LiRuCl4 [C2/m] was studied in ML-r2SCAN + spin-orbit coupling, where its CB spin-splitting coefficient α equals 0.0000 eV Å.
CdHfBr6 [P21] was studied in ML-r2SCAN + spin-orbit coupling, where its CB spin-splitting coefficient α equals 0.1080 eV Å.
SiGeS4 [C2/m] was studied in ML-r2SCAN + spin-orbit coupling, where its CB spin-splitting coefficient α equals 0.0000 eV Å.
Within ML-r2SCAN + spin-orbit coupling, ordered Sr0.5Ca0.5HfO3 [Pmc21] is found to have a CB spin-splitting coefficient α of 0.0820 eV Å.
KRbMoSe4 [P21/m] was studied in ML-r2SCAN + spin-orbit coupling, where its CB spin-splitting coefficient α equals 0.0000 eV Å.
LaGd7Ti6O24 [P1] was studied in ML-r2SCAN + spin-orbit coupling, where its CB spin-splitting coefficient α equals 0.0692 eV Å.
LaSiP3 [Pna21] was studied in ML-r2SCAN + spin-orbit coupling, where its CB spin-splitting coefficient α equals 0.0836 eV Å.
Within ML-r2SCAN + spin-orbit coupling, C17H17ClO3 [P-1] is found to have a CB spin-splitting coefficient α of 0.0000 eV Å.
Ge13H16Ru [P-1] was studied in ML-r2SCAN + spin-orbit coupling, where its CB spin-splitting coefficient α equals 0.0000 eV Å.
La2Ta2Ni4Sb2O17 [C2/m] was studied in ML-r2SCAN + spin-orbit coupling, where its CB spin-splitting coefficient α equals 0.0000 eV Å.
Within ML-r2SCAN + spin-orbit coupling, Rb8SnP4 [Fd-3m] is found to have a CB spin-splitting coefficient α of 0.0000 eV Å.
Within ML-r2SCAN + spin-orbit coupling, BaPrRhF9 [Fm-3m] is found to have a CB spin-splitting coefficient α of 0.0000 eV Å.
Within ML-r2SCAN + spin-orbit coupling, Ca3Al4Ga2O12 [Fd-3m] is found to have a CB spin-splitting coefficient α of 0.0000 eV Å.
WOBr4 [I4] was studied in ML-r2SCAN + spin-orbit coupling, where its CB spin-splitting coefficient α equals 0.2507 eV Å.
Within ML-r2SCAN + spin-orbit coupling, Fr2SiCl6 [Fm-3m] is found to have a CB spin-splitting coefficient α of 0.0000 eV Å.
Within ML-r2SCAN + spin-orbit coupling, Li6Ge2O7 [P21/c] is found to have a CB spin-splitting coefficient α of 0.0000 eV Å.
Ba2ErSbO6 [Fm-3m] was studied in ML-r2SCAN + spin-orbit coupling, where its CB spin-splitting coefficient α equals 0.0000 eV Å.
Within ML-r2SCAN + spin-orbit coupling, TlI2BrO9 [P-1] is found to have a CB spin-splitting coefficient α of 0.0000 eV Å.
Within ML-r2SCAN + spin-orbit coupling, CsRbNa2HfO4 [Ima2] is found to have a CB spin-splitting coefficient α of 0.0670 eV Å.
Within ML-r2SCAN + spin-orbit coupling, SrAgSbTe3 [P21/m] is found to have a CB spin-splitting coefficient α of 0.0000 eV Å.
Cs2K3Rb4Nb3Te12 [P63/mmc] was studied in ML-r2SCAN + spin-orbit coupling, where its CB spin-splitting coefficient α equals 0.0000 eV Å.
Within ML-r2SCAN + spin-orbit coupling, LiTlCl4 [I-4] is found to have a CB spin-splitting coefficient α of 0.0697 eV Å.
Within ML-r2SCAN + spin-orbit coupling, Tl5BrF4 [C2/m] is found to have a CB spin-splitting coefficient α of 0.0000 eV Å.
Within ML-r2SCAN + spin-orbit coupling, Sc2SiF6 [P-3m1] is found to have a CB spin-splitting coefficient α of 0.0000 eV Å.